trigonal Lu<sub>2</sub>V<sub>2</sub>Po<sub>5</sub>O<sub>18</sub> in P-3 by ML-r2SCAN+rVV10 → m<sub>h</sub> 3.5 m_0
(103)-oriented orthorhombic RbZnScF<sub>6</sub> surface in Imma, from the bulk band edges by ML-r²SCAN → ionization potential (IP) 7.72 eV
rhombohedral NdBiAl<sub>2</sub>O<sub>6</sub> in R-3m by ML-r2SCAN+rVV10 (remark: 4f levels left out) → predicted E<sub>g</sub> 3.26 eV
amorphous Ni21Hf29B44Si6 by ML-r²SCAN (remark: a learned potential made the glass) → formation energy relative to the pure elements -0.49 eV per atom
tetragonal Na<sub>4</sub>SiO<sub>4</sub> in P4<sub>2</sub>/n by ML-r²SCAN → electronic dielectric permittivity ε<sub>el</sub> (r2SCAN meta-GGA) 2.41
orthorhombic MgZrO<sub>3</sub> in Pnma by ML-r²SCAN → mean linear CTE at room temperature 9.3 ppm/K
RuSi(110) (P2<sub>1</sub>3)/SrCN<sub>2</sub>(11-20) (R-3m) interface by ML-r2SCAN+rVV10 (remark: this method failed a lab check) → work of interfacial separation 1.18 J/m^2
(01-15)-oriented rhombohedral Ti<sub>6</sub>Cr<sub>4</sub>In<sub>2</sub>Fe<sub>7</sub> surface in R-3m by ML-r2SCAN+rVV10 → surface energy 2.36 J/m^2